- rhombohedral MnTiO3(01-12)/rhombohedral AlF3(01-12) interface: ML-r2SCAN+rVV10 with HSE06 band edges valence band step from the substrate to the film 4.5 eV
- I41/a SrMoO4(101) on I-42m Zr3GeO8(001): ML-r2SCAN+rVV10 with HSE06 band edges valence band step from the substrate to the film 0.1 eV
- tetragonal TmOI(001)/cubic Si(111) interface, coincidence cell 3: ML-r2SCAN+rVV10 with HSE06 band edges (remark: 4f levels left out) valence band step from the substrate to the film -1.7 eV
- P-3m1 La2O2S(0001) on Pnma CuSbS2(001): ML-r2SCAN+rVV10 with HSE06 band edges valence band step from the substrate to the film -0.8 eV